According to ML-r2SCAN meta-GGA, Y2BSe3 (Cmc21) has a smallest eigenvalue of the unscreened plasma frequency tensor of 0.70 eV.
According to ML-r2SCAN meta-GGA, AgCoIrO₄ (Imma) has a smallest eigenvalue of the unscreened plasma frequency tensor of 0.87 eV.